Estimates for ideal, clean interfaces

ML-predicted r²SCAN+rVV10 predicts that Pm-3n V3Sb(110) on Cmcm TiSi2(021) has a W_sep of 4.8 J/m².
ML-predicted r²SCAN+rVV10 predicts that the oP₁₀-CrB₄(001)/orthorhombic GeSe(100) interface (remark: this method failed a lab check: work of separation) has a W_sep of 1.5 J/m².
ML-predicted r²SCAN+rVV10 predicts that the tetragonal ZnCN₂(100)/orthorhombic RuAs₂(010) interface has a W_sep of 0.7 J/m².
ML-predicted r²SCAN+rVV10 predicts that Fm-3m Pb(111) on Fm-3m HfB12(111) has a W_sep of 1.9 J/m².
ML-predicted r²SCAN+rVV10 predicts that the cubic Ag₂O(100)/tetragonal NiSi₃P₄(100) interface has a W_sep of 2.3 J/m².
ML-predicted r²SCAN+rVV10 predicts that the trigonal SrMg₂N₂(0001)/rhombohedral ScCl₃(0001) interface has a W_sep of 0.3 J/m².
ML-predicted r²SCAN+rVV10 predicts that the tetragonal Zr₃Te(100)/cubic InP(100) interface (remark: this method failed a lab check: work of separation) has a W_sep of 3.1 J/m².
ML-predicted r²SCAN+rVV10 gives the fcc Ni(111)/hexagonal BaAg₅(0001) interface a W_sep of 2.5 J/m².
ML-predicted r²SCAN+rVV10 gives the cubic InAs(100)/cubic AgCl(100) interface a W_sep of 0.8 J/m².
ML-predicted r²SCAN+rVV10 gives Fm-3m Co2FeAl(100) on P63/mmc WSe2(0001) (remark: this method failed a lab check: work of separation) a W_sep of 1.6 J/m².
ML-predicted r²SCAN+rVV10 predicts that the rhombohedral BiFeO₃(112̄0)/tetragonal Cu₂WS₄(001) interface has a W_sep of 0.4 J/m².
ML-predicted r²SCAN+rVV10 gives the cubic Bi₂Sn₂O₇(110)/spinel MgSc₂S₄(110) interface a W_sep of 1.3 J/m².
ML-predicted r²SCAN+rVV10 gives the cubic YPt₃(100)/layered antiperovskite Na₄OI₂(001) interface (remark: this method failed a lab check: work of separation) a W_sep of 0.8 J/m².
ML-predicted r²SCAN+rVV10 predicts that the trigonal SiTe₂(101̄0)/orthorhombic YF₃(101) interface (remark: this method failed a lab check: work of separation) has a W_sep of 0.2 J/m².
ML-predicted r²SCAN+rVV10 predicts that P63/mmc WS2(0001) on P4/nmm ThOS(001) has a W_sep of 0.3 J/m².
ML-predicted r²SCAN+rVV10 predicts that the cubic Pd₁₃Te₃(111)/body-centered tetragonal In(101) interface has a W_sep of 3 J/m².
ML-predicted r²SCAN+rVV10 predicts that the tetragonal TaAs(001)/orthorhombic SrNbO₃(010) interface has a W_sep of 1.1 J/m².
ML-predicted r²SCAN+rVV10 gives the hcp Os(0001)/hexagonal CdSe(101̄0) interface (remark: this method failed a lab check: work of separation) a W_sep of 1.7 J/m².
ML-predicted r²SCAN+rVV10 gives P-3m1 ZrSe2(0001) on P63/m Si3N4(0001) a W_sep of 0.5 J/m².
ML-predicted r²SCAN+rVV10 predicts that the hexagonal NbSe₂(0001)/rhombohedral RbYS₂(0001) interface (remark: this method failed a lab check: work of separation) has a W_sep of 0.3 J/m².
ML-predicted r²SCAN+rVV10 predicts that I4/mcm Cr5B3(001) on P42/nmc HfO2(100) (remark: this method failed a lab check: work of separation) has a W_sep of 2.7 J/m².
ML-predicted r²SCAN+rVV10 gives the β-Mo₂N(100)/orthorhombic PtGe₂(010) interface a W_sep of 2.6 J/m².
ML-predicted r²SCAN+rVV10 predicts that the CrB-type NiB(110)/orthorhombic LaOS(111) interface (remark: this method failed a lab check: work of separation) has a W_sep of 1.6 J/m².
ML-predicted r²SCAN+rVV10 gives the tetragonal GeO₂(100)/cubic GaP(100) interface a W_sep of 0.5 J/m².
ML-predicted r²SCAN+rVV10 predicts that the cubic NdSe(100)/tetragonal BaNb₄O₆(100) interface has a W_sep of 2.3 J/m².
ML-predicted r²SCAN+rVV10 gives the hexagonal Pt₂Si₃(0001)/monoclinic Hf₂Te(100) interface a W_sep of 2.5 J/m².
ML-predicted r²SCAN+rVV10 predicts that the marcasite-type CuSe₂(010)/cubic LaSe(100) interface has a W_sep of 1.7 J/m².
ML-predicted r²SCAN+rVV10 gives P63/mmc Hf(10-11) on P21/m HfTe3(001) a W_sep of 2.3 J/m².
ML-predicted r²SCAN+rVV10 predicts that P4/mmm PdHg(110) on P21/c NdCuS2(001) (remark: this method failed a lab check: work of separation) has a W_sep of 1 J/m².
ML-predicted r²SCAN+rVV10 gives Pt3Sn(111) on Mo2N(101) (anti-anatase structure) (remark: this method has passed no lab check, and failed one on pairs that react) a W_sep of 3.1 J/m².
ML-predicted r²SCAN+rVV10 predicts that Cmc21 SrBi2Ta2O9(100) on I-4 ZnAl2Se4(100) has a W_sep of 1.1 J/m².
ML-predicted r²SCAN+rVV10 predicts that P-3m1 Ti2O(10-10) on Pbam PbZrO3(011) (remark: this method failed a lab check: work of separation) has a W_sep of 3.2 J/m².